Estimates, from a fitted model

Columns: ML-estimated linear thermal expansivity [10⁻⁶/K]; ML-estimated highest zone-centre phonon frequency [cm⁻¹]; ML-estimated enthalpy of formation [eV/atom]; ML-estimated Debye temperature [kelvins]; ML-estimated modulus of compression [gigapascals]
Bi0.04Sb0.96O2 = 8, 810, -1.59, 390, 100
CoBi2O4 [Fd-3m, cubic] = 11, 610, -1.28, 240, 66
AuGe2Co2.97Fe0.03 = 13, 300, -0.13, 330, 180
Mg3Al2(GeO4)3 = 6.7, 910, -2.75, 660, 160
Mg2.9La0.1Sb2 = 22, 250, -0.52, 230, 40
Eu2Si2O7 = 5.9, 980, -3.37, 430, 130
Dy1.6La0.4Zr2O7 = 9, 790, -3.84, 510, 170
Al2Fe3Ge3O12 = 5.5, 870, -2.23, 610, 180